Machine-learning estimates, not calculations

Task: estimate the ML-predicted DFT-HSE06 result for In-site Ca next to O-site Si (Ca$_\text{In}$–Si$_\text{O}$) in indium gallium zinc oxide (InGaZnO$_{4}$) [P2/m, No. 10] (compositionally ordered alloy) (remark: shallow levels aren't counted).
Answer: transition level above valence band (-1/-2) 2.9 eV

Q: What does ML-predicted DFT-HSE06 give for O-site N next to Hf-site Sn (N$_\text{O}$–Sn$_\text{Hf}$) in monoclinic hafnium(IV) oxide (remark: shallow levels aren't counted)?
A: The transition level above valence band (+3/+2) is 1.4 eV.

Task: estimate the estimated DFT-HSE06 result for Al-site Sr next to a H interstitial defect (Sr$_\text{Al}$–H$_\text{i}$) in w-aluminium nitride (remark: shallow levels aren't counted).
Answer: transition level above valence band (+1/0) 0.64 eV

Q: What does ML-predicted DFT-HSE06 give for Be on Ga's site next to Ni on Ga's site in wurtzite GaN [P63mc] (remark: shallow levels aren't counted)?
A: The transition level above valence band (+1/0) is 0.1 eV.

Q: What does estimated DFT-HSE06 give for Cr on a lattice site next to a F interstitial defect (Cr$_\text{Si}$–F$_\text{i}$) in diamond cubic elemental silicon (remark: shallow levels aren't counted)?
A: The transition level above valence band (0/-1) is 0.98 eV.

Q: What does ML-predicted DFT-HSE06 give for Ag on a lattice site next to In on a lattice site (Ag$_\text{Ge}$–In$_\text{Ge}$) in diamond-cubic germanium [Fd$\bar{3}$m, No. 227] (remark: shallow levels aren't counted)?
A: The transition level above valence band (-1/-2) is 0.5 eV.

Task: estimate the estimated DFT-HSE06 result for Al on a lattice site next to a N interstitial defect (Al$_\text{C}$–N$_\text{i}$) in diamond (carbon) (remark: shallow levels aren't counted).
Answer: transition level above valence band (0/-1) 3.18 eV

Task: estimate the surrogate DFT-HSE06 result for In on Ca's site next to Y on Ca's site in CaF2 [Fm-3m] (remark: shallow levels aren't counted).
Answer: transition level above valence band (+2/0) 7.2 eV